ML estimates.

According to ML-DFT (r2SCAN), CoNi3Sn16Ru4 [P4/mmm, No. 123] has a spectral reflectance R(λ) at 633 nm of 52 %.
At the ML-DFT (r2SCAN) level, BaRuGaSb [P4/nmm, No. 129] shows a spectral reflectance R(λ) at 633 nm of 55 %.
At the ML-DFT (r2SCAN) level, Al8CrFe3Co3Ir [P-4m2, No. 115] shows a spectral reflectance R(λ) at 633 nm of 51 %.
At the ML-DFT (r2SCAN) level, Sc4Pt2PbNi [R-3m, No. 166] shows a spectral reflectance R(λ) at 633 nm of 43 %.
According to ML-DFT (r2SCAN), Gd4Ho6Sn5C10 [Pmmm, No. 47] has a spectral reflectance R(λ) at 633 nm of 43 %.
According to ML-DFT (r2SCAN), Rh5Al3Si2 [Cmcm, No. 63] has a spectral reflectance R(λ) at 633 nm of 48 %.
According to ML-DFT (r2SCAN), Ca24V4Pt2Rh9 [P2/m, No. 10] has a spectral reflectance R(λ) at 633 nm of 53 %.
At the ML-DFT (r2SCAN) level, Ca5Pd6Si6 [Im-3m, No. 229] shows a spectral reflectance R(λ) at 633 nm of 43 %.
According to ML-DFT (r2SCAN), Ca3Pt2Co4 [C2/m] has a spectral reflectance R(λ) at 633 nm of 51 %.
According to ML-DFT (r2SCAN), RuFeGa [I4mm, No. 107] has a spectral reflectance R(λ) at 633 nm of 53 %.
According to ML-r2SCAN+rVV10, BaNaCu5Ag2Se7 [P2/m, No. 10] has a spectral reflectance R(λ) at 633 nm of 19 %.
At the ML-DFT (r2SCAN) level, Y6Mg23Au [Fm-3m] shows a spectral reflectance R(λ) at 633 nm of 68 %.
At the ML-DFT (r2SCAN) level, BaCaSr2Rh [P4/mmm, No. 123] shows a spectral reflectance R(λ) at 633 nm of 49 %.
At the ML-DFT (r2SCAN) level, Y2VAu [P4/mmm, No. 123] shows a spectral reflectance R(λ) at 633 nm of 50 %.
At the ML-DFT (r2SCAN) level, YHfPt2Ga2 [P-3m1, No. 164] shows a spectral reflectance R(λ) at 633 nm of 45 %.
According to ML-DFT (r2SCAN), LaCa2PdPt6B2 [R-3m, No. 166] has a spectral reflectance R(λ) at 633 nm of 59 %.